Predictions of a model fitted to DFT (not simulated directly).

When Sc$_{4}$GeSe$_{2}$S (P2/m, monoclinic) is calculated with ML-r2SCAN, the elastic constant (C12) is 46 GPa. When AgTeF6 (P-1) is calculated with ML-r2SCAN, the elastic constant (C12) is 2 GPa. When calcium zinc germanide (Ca$_{2}$ZnGe$_{3}$) (P6/mmm, hexagonal) is calculated with ML-r2SCAN, the elastic constant (C12) is 39 GPa. We ran ML-r2SCAN+rVV10 and r2SCAN on K$_{8}$CdGe$_{7}$Sb$_{8}$ (P6$_{3}$mc, hexagonal) and found that its elastic constant (C12) is 15 GPa.